Machine-learning estimates, not calculations

[estimated r2SCAN] SiC (space group F-43m), mobile interstitial As in the +3 charge state, 3C: long-range migration barrier = 3.44 eV